Estimates for ideal, clean interfaces

hexagonal Cr2AlC (0001)/hexagonal Zn (0001) by ML-estimated r2SCAN+rVV10 -> W_sep 3.45 J/m2
cubic V3Ge (110)/tetragonal FePd (101) by ML-estimated r2SCAN+rVV10 -> W_sep 3.98 J/m2
tetragonal WSi2 (001)/cubic ScB12 (110) by ML-estimated r2SCAN+rVV10 -> W_sep 3.3 J/m2
hexagonal NdGa2 (0001)/D019 Ti3Al (10-10) by ML-estimated r2SCAN+rVV10 -> W_sep 3.32 J/m2
orthorhombic Ti6Ge5 (010)/cubic SrN2O6 (110) by ML-estimated r2SCAN+rVV10 (remark: this method failed a lab check: work of separation) -> W_sep 2.97 J/m2
hexagonal NiAs (10-10)/cubic LaMg2 (110) by ML-estimated r2SCAN+rVV10 -> W_sep 2.8 J/m2
tetragonal Nb5Te4 (100)/orthorhombic CaAg (111) by ML-estimated r2SCAN+rVV10 -> W_sep 0.76 J/m2
orthorhombic Bi2SiO5 (110)/cubic SiGe (110) by ML-estimated r2SCAN+rVV10 -> W_sep 1.89 J/m2
orthorhombic Ag3Sn (100)/CsCl-type TiRe (111) by ML-estimated r2SCAN+rVV10 -> W_sep 3.24 J/m2
MAX-phase Ti2GaN (0001)/CaF2-type NiSi2 (110) by ML-estimated r2SCAN+rVV10 -> W_sep 4.28 J/m2
hexagonal Co (10-11)/tetragonal Nb5Ge3 (110) by ML-estimated r2SCAN+rVV10 -> W_sep 4.2 J/m2
cubic PdCu3 (111)/hexagonal close-packed Os (10-11) by ML-estimated r2SCAN+rVV10 -> W_sep 4.43 J/m2
tetragonal HfH2 (101)/rutile-type CoF2 (110) by ML-estimated r2SCAN+rVV10 (remark: this method failed a lab check: work of separation) -> W_sep 1.17 J/m2
P-6m2 WC(11-20) on Pm-3m RbGeI3(110) by ML-estimated r2SCAN+rVV10 (remark: this method failed a lab check: work of separation) -> W_sep 1.19 J/m2
cubic RhSi (100)/body-centered cubic Nb (100) by ML-estimated r2SCAN+rVV10 -> W_sep 4.16 J/m2
orthorhombic Zn2SnO4 (010) [spinel (110)]/monoclinic Al2O3 (100) by ML-estimated r2SCAN+rVV10 -> W_sep 1.4 J/m2
P-62m Pt2Ge(10-11) on P-3m1 CaI2(0001) by ML-estimated r2SCAN+rVV10 (remark: this method failed a lab check: work of separation) -> W_sep 0.45 J/m2
body-centered cubic Ta (100)/tetragonal Pd4S (001) by ML-estimated r2SCAN+rVV10 -> W_sep 5.51 J/m2
cubic BaSnO3 (100)/rhombohedral RbSmS2 (0001) by ML-estimated r2SCAN+rVV10 -> W_sep 0.52 J/m2
P63/mmc Mg(0001) on Fm-3m ZrB12(111) by ML-estimated r2SCAN+rVV10 -> W_sep 4.11 J/m2
RuAl(110) on VN(110) (rock salt structure) by ML-estimated r2SCAN+rVV10 (remark: this method has passed no lab check, and failed one on pairs that react) -> W_sep 3.69 J/m2
orthorhombic Pd3Te2 (021)/hexagonal LaGa2 (0001) by ML-estimated r2SCAN+rVV10 -> W_sep 2.7 J/m2
cubic Ca (111)/hexagonal ScB2 (11-20) by ML-estimated r2SCAN+rVV10 -> W_sep 2.12 J/m2
Al(001) on ReO3(110) (rhenium trioxide structure) by ML-estimated r2SCAN+rVV10 (remark: this method has passed no lab check, and failed one on pairs that react) -> W_sep 1.59 J/m2
cubic ScAuSn (110)/tetragonal MgH2 (110) by ML-estimated r2SCAN+rVV10 -> W_sep 1.26 J/m2
Pm-3n Mo3Ge(111) on P4/mmm CuAu(001) by ML-estimated r2SCAN+rVV10 -> W_sep 4.02 J/m2
Hf (0001)/rock salt-structured TiC (001) interface by ML-estimated r2SCAN+rVV10 (remark: this method has passed no lab check, and failed one on pairs that react) -> W_sep 3.53 J/m2
hexagonal Y5Ge3 (0001)/face-centered cubic Pd (111) by ML-estimated r2SCAN+rVV10 -> W_sep 3.72 J/m2
cubic Si (110)/tetragonal PdS (101) by ML-estimated r2SCAN+rVV10 -> W_sep 2.1 J/m2
cubic LuPd (110)/D03 LaMg3 (110) by ML-estimated r2SCAN+rVV10 -> W_sep 1.91 J/m2
cubic BaSnO3 (110)/hexagonal InGaO3 (11-20) by ML-estimated r2SCAN+rVV10 -> W_sep 1.78 J/m2
Cmcm Nb2B3(010) on R-3c Ni3C(10-14) by ML-estimated r2SCAN+rVV10 -> W_sep 5.4 J/m2